Estimated by a model fitted to DFT

ML-predicted r2SCAN+rVV10 run on cubic YZn (110)/cubic TiN (100) junction finished: work of separation = 2 J/m²
ML-predicted r2SCAN+rVV10 run on orthorhombic TiSi (210)/trirutile-type Bi2MgO6 (100) junction (remark: this method failed a lab check: work of separation) finished: work of separation = 4.4 J/m²
ML-predicted r2SCAN+rVV10 run on α-W (110)/NaCl-type InTe (111) junction finished: work of separation = 2.3 J/m²
ML-predicted r2SCAN+rVV10 run on tetragonal BaNb4O6 (001)/cubic SrZrO3 (100) junction (remark: this method failed a lab check: work of separation) finished: work of separation = 2.6 J/m²
ML-predicted r2SCAN+rVV10 run on monoclinic Co2Al9 (011)/rhombohedral Ti5Al2C3 (0001) junction finished: work of separation = 3.9 J/m²
ML-predicted r2SCAN+rVV10 run on α-Al (111)/orthorhombic Cu3Sn (100) junction finished: work of separation = 2.3 J/m²
ML-predicted r2SCAN+rVV10 run on Fm-3m TaN(100) on C2/m TaAs2(20-1) finished: work of separation = 2.1 J/m²
ML-predicted r2SCAN+rVV10 run on trigonal HfS2 (0001)/cubic Ar (110) junction finished: work of separation = 0.1 J/m²
ML-predicted r2SCAN+rVV10 run on Fm-3m NbC(100) on Fm-3m VN(100) finished: work of separation = 1.6 J/m²
ML-predicted r2SCAN+rVV10 run on orthorhombic K2PtS2 (011)/rhombohedral CuRhO2 (11-20) junction finished: work of separation = 1.1 J/m²
ML-predicted r2SCAN+rVV10 run on Pnma PtSi(100) on I-42d MgSiAs2(001) (remark: this method failed a lab check: work of separation) finished: work of separation = 2.1 J/m²
ML-predicted r2SCAN+rVV10 run on hexagonal Cd (10-11)/α-W (100) junction finished: work of separation = 3 J/m²
ML-predicted r2SCAN+rVV10 run on TiO2 (112) (I4_1/amd)/cubic NaCl (110) junction finished: work of separation = 0.3 J/m²
ML-predicted r2SCAN+rVV10 run on cubic Nb3Sn (111)/MAX-phase V2GaC (0001) junction finished: work of separation = 4.4 J/m²
ML-predicted r2SCAN+rVV10 run on α-W (110)/cubic Rb2Te (110) junction (remark: this method failed a lab check: work of separation) finished: work of separation = 1 J/m²
ML-predicted r2SCAN+rVV10 run on K(110) on AlF3(01−12) (rhombohedral trifluoride structure) (remark: this method failed a lab check: a work of adhesion's change between two substrates) finished: work of separation = 0.6 J/m²
ML-predicted r2SCAN+rVV10 run on cubic Ir3Ge7 (100)/tetragonal Y2BiO2 (001) junction finished: work of separation = 2.8 J/m²
ML-predicted r2SCAN+rVV10 run on delafossite PtCoO2 (0001)/rhombohedral SbI3 (0001) junction (remark: this method failed a lab check: work of separation) finished: work of separation = 1.8 J/m²
ML-predicted r2SCAN+rVV10 run on rutile-type RuO2 (110)/cubic LaP (100) junction (remark: this method failed a lab check: work of separation) finished: work of separation = 1.9 J/m²
ML-predicted r2SCAN+rVV10 run on cubic ThN (100)/trigonal PtS2 (0001) junction (remark: this method failed a lab check: work of separation) finished: work of separation = 1.9 J/m²
ML-predicted r2SCAN+rVV10 run on hexagonal Co (0001)/rhombohedral YOF (0001) junction (remark: this method failed a lab check: work of separation) finished: work of separation = 0.5 J/m²
ML-predicted r2SCAN+rVV10 run on tetragonal Pt2Si (101)/cubic NdSe (100) junction finished: work of separation = 2.1 J/m²
ML-predicted r2SCAN+rVV10 run on rhombohedral Ti8C5 (0001)/cubic LaPt2 (111) junction finished: work of separation = 3.4 J/m²
ML-predicted r2SCAN+rVV10 run on hexagonal V2AlC (10-10)/cubic MgPd (110) junction finished: work of separation = 1.8 J/m²
ML-predicted r2SCAN+rVV10 run on P63/mmc Ta2GaC(0001) on R-3m RbHoO2(10-11) (remark: this method failed a lab check: work of separation) finished: work of separation = 0.8 J/m²
ML-predicted r2SCAN+rVV10 run on tetragonal Ti4O5 (001)/face-centered cubic Ag (100) junction finished: work of separation = 1.5 J/m²
ML-predicted r2SCAN+rVV10 run on I4/mmm Ba2ZrS4(001) on I41/a BaMoO4(001) finished: work of separation = 0.5 J/m²
ML-predicted r2SCAN+rVV10 run on orthorhombic TiSi (001)/trigonal CaMg2As2 (0001) junction (remark: this method failed a lab check: work of separation) finished: work of separation = 1.3 J/m²
ML-predicted r2SCAN+rVV10 run on hexagonal ZnO (0001)A/cubic BP (111)B junction finished: work of separation = 3.8 J/m²
ML-predicted r2SCAN+rVV10 run on trigonal PtS2 (0001)/trigonal MgCl2 (0001) junction finished: work of separation = 0.2 J/m²
ML-predicted r2SCAN+rVV10 run on tetragonal NdOBr (001)/cubic TiPtGe (100) junction finished: work of separation = 0.7 J/m²
ML-predicted r2SCAN+rVV10 run on cubic Si (111)/B1 LiF (100) junction finished: work of separation = 0.4 J/m²